KTaxSb1−xO3 (x = 0.5)–silver antimonate heterointerface, strained to La0.5Bi0.5Ga0.75Sc0.25O3 (001) by an ML model of a dielectric-dependent hybrid with spin–orbit coupling (remark: this method failed a lab check) -> VBO (KTa0.5Sb0.5O3 − AgSbO3) -1.24 eV